Estimates, from a fitted model

Ce$_{0.95}$Eu$_{0.05}$SiO$_{4}$ has an ML-estimated mean atomic volume of 12.75 Å^3 at room temperature. IrPrSi$_{5}$ has an ML-estimated mean atomic volume of 17.37 Å^3 at room temperature. HoLa2ClO4 has an ML-estimated mean atomic volume of 17.75 Å^3 at room temperature. Ga$_{3}$Cu$_{5}$ has an ML-estimated mean atomic volume of 13.27 Å^3 at room temperature.